Rough figures, taken from calculations and perturbed at random

approximate HSE06 predicts that La on Hf's site next to Sr on Hf's site in polar orthorhombic HfO2 (remark: the host may rearrange around La_Hf–Sr_Hf(0)) has a transition level above valence band (0/-1) of 0.83 eV.

approximate HSE06 gives the Be_B-C_As complex in zinc-blende BAs a ε(-1/-2) − E_V of 0.62 eV.

approximate HSE06 predicts that the N_O substitutional defect and a single F interstitial on neighbouring sites in alpha-quartz SiO2 [P3221] (remark: N_O–F_i can rearrange into a lower defect) has a (-1/-2) level measured from the valence band maximum of 5.46 eV.

approximate HSE06 gives N at a C site beside C on the Si site in 4H-SiC [P63mc] a +1/0 ionization level above the VBM of 1.78 eV.

approximate HSE06 gives Ge on Al's site next to a vacancy of Al in α-Al2O3 (remark: Ge_Al–v_Al can rearrange into a lower defect) a transition level above valence band (-1/-2) of 1.92 eV.

approximate HSE06 gives Al on In's site next to N on O's site in bixbyite In2O3 a transition level for +1/0 relative to the VBM of 2 eV.

approximate HSE06 gives the Sr_Hf-Ta_Hf pair in HfZrO4 [Pc] (an ordered alloy) a transition level above valence band (-2/-3) of 5.24 eV.

approximate HSE06 gives the V_Si-O_i pair in diamond cubic Si [Fd-3m] a +1/0 level relative to the VBM of 0.51 eV.

approximate HSE06 gives the N_B-V_B pair in h-BN [P63/mmc] (remark: N_B–v_B(+2) may not be converged) a +2/+1 level, VBM-referenced of 1.3 eV.

approximate HSE06 predicts that a nearest-neighbor pair of Zn in place of one Sn atom and In substituting for Sn in rutile SnO2 [P42/mnm] (remark: the host may rearrange around In_Sn–Zn_Sn(0); the host may rearrange around In_Sn–Zn_Sn(-1)) has a transition level for 0/-1 relative to the VBM of 0.95 eV.